Estimated by a model fitted to DFT

According to ML-predicted r²SCAN+rVV10, K(110) on ReB2(10−10) (rhenium diboride structure) (remark: this method has passed no lab check, and failed one on pairs that react) has an interface separation energy of 1.6 J m⁻². According to ML-predicted r²SCAN+rVV10, a hexagonal Mo2GaC(0001)/hexagonal BN(0001) stack (remark: this method failed a lab check: work of separation) has a work of separation per unit area of 0.9 J m⁻². At the ML-predicted r²SCAN+rVV10 level, a trigonal Ge2As2Te5(0001)/hexagonal MoTe2(0001) stack shows a work of separation per unit area of 0.3 J m⁻². At the ML-predicted r²SCAN+rVV10 level, an AlB2-type ThNi2(10-10)/cubic Ir(100) stack shows a work of separation per unit area of 5.2 J m⁻². At the ML-predicted r²SCAN+rVV10 level, Fm-3m Th(111) on P4/mbm Nb3Si2(110) shows a work of separation per unit area of 3.8 J m⁻². At the ML-predicted r²SCAN+rVV10 level, a hexagonal YB2(10-11)/tetragonal BaTiO3(110) stack (remark: this method failed a lab check: work of separation) shows a work of separation per unit area of 1.5 J m⁻². At the ML-predicted r²SCAN+rVV10 level, a L12-ordered CuAu3(100)/fcc Cu(111) stack shows a work of separation per unit area of 3.1 J m⁻². According to ML-predicted r²SCAN+rVV10, Pnma LaYO3(100) on Fm-3m SrF2(110) has a work of separation per unit area of 1 J m⁻². At the ML-predicted r²SCAN+rVV10 level, Im-3m Mo(110) on I4/mcm CuAl2(211) shows a work of separation per unit area of 3.9 J m⁻². At the ML-predicted r²SCAN+rVV10 level, a cubic YPt3(110)/cubic LaSn3(110) stack shows a work of separation per unit area of 3.3 J m⁻². At the ML-predicted r²SCAN+rVV10 level, a cubic LuS(100)/orthorhombic Zr2Se(100) stack shows a work of separation per unit area of 1.4 J m⁻². At the ML-predicted r²SCAN+rVV10 level, a tetragonal ZnSnAs2(110)/cubic Rb2TeCl6(110) stack shows a work of separation per unit area of 0.5 J m⁻². According to ML-predicted r²SCAN+rVV10, an orthorhombic V6Si5(010)/hexagonal Ti(10-10) stack has a work of separation per unit area of 4.8 J m⁻². According to ML-predicted r²SCAN+rVV10, an orthorhombic Ru2Si(010)/tetragonal Zr5Te4(110) stack has a work of separation per unit area of 2 J m⁻². According to ML-predicted r²SCAN+rVV10, Cr(110) in contact with NiSi(210) (remark: this method has passed no lab check, and failed one on pairs that react) has an interface separation energy of 3.7 J m⁻². At the ML-predicted r²SCAN+rVV10 level, Ca(111) in contact with graphite-structured C(0001) (remark: this method failed its lab check) shows an interface separation energy of 0.7 J m⁻². According to ML-predicted r²SCAN+rVV10, an orthorhombic Ni2Si(100)/trigonal Hf2N2S(01-11) stack (remark: this method failed a lab check: work of separation) has a work of separation per unit area of 2.1 J m⁻². According to ML-predicted r²SCAN+rVV10, P-42m AgIn5Se8(001) on Pm-3m RbGeI3(100) has a work of separation per unit area of 0.2 J m⁻². At the ML-predicted r²SCAN+rVV10 level, a hexagonal ZrB2(10-11)/tetragonal Ti2N(110) stack shows a work of separation per unit area of 4 J m⁻². At the ML-predicted r²SCAN+rVV10 level, a cubic Ir3Ge7(100)/cubic Co2MnGa(100) stack shows a work of separation per unit area of 3.3 J m⁻². According to ML-predicted r²SCAN+rVV10, Mg(0001) on Zr-ended ZrB2(0001) (aluminium diboride structure) (remark: this method has passed no lab check, and failed one on pairs that react) has an interface separation energy of 2.4 J m⁻². According to ML-predicted r²SCAN+rVV10, a cubic MgAu(110)/orthorhombic Bi2SiO5(100) stack (remark: this method failed a lab check: work of separation) has a work of separation per unit area of 1.7 J m⁻². According to ML-predicted r²SCAN+rVV10, an orthorhombic AuSn4(001)/TiO2(101) (P4_2/mnm) stack (remark: this method failed a lab check: work of separation) has a work of separation per unit area of 0.6 J m⁻². At the ML-predicted r²SCAN+rVV10 level, a cubic ZrC(100)/rhombohedral KErTe2(10-14) stack (remark: this method failed a lab check: work of separation) shows a work of separation per unit area of 0.7 J m⁻². According to ML-predicted r²SCAN+rVV10, P-3m1 Ag2F(01-11) on P4/mmm TiAlN2(001) [rock salt (100)] has a work of separation per unit area of 2.5 J m⁻². At the ML-predicted r²SCAN+rVV10 level, a tetragonal Ta2B(211)/tetragonal Mo5Ge3(110) stack shows a work of separation per unit area of 4.5 J m⁻². At the ML-predicted r²SCAN+rVV10 level, F-43m ZnS(111)B on Fd-3m Si(111) shows a work of separation per unit area of 1.6 J m⁻². At the ML-predicted r²SCAN+rVV10 level, an orthorhombic Al2TiO5(011)/rhombohedral RbDyS2(0001) stack shows a work of separation per unit area of 0.2 J m⁻². At the ML-predicted r²SCAN+rVV10 level, CuAu(101) in contact with ReB2(11−20) (remark: this method has passed no lab check, and failed one on pairs that react) shows an interface separation energy of 3.3 J m⁻². At the ML-predicted r²SCAN+rVV10 level, a monoclinic GdNbO4(110)/tetragonal PtS(101) stack shows a work of separation per unit area of 0.9 J m⁻². According to ML-predicted r²SCAN+rVV10, F-43m AlAs(110) on Pnma Sb2Se3(100) has a work of separation per unit area of 0.5 J m⁻². At the ML-predicted r²SCAN+rVV10 level, Sr(001) in contact with Ta2C(0001) (remark: this method has passed no lab check, and failed one on pairs that react) shows an interface separation energy of 1.9 J m⁻².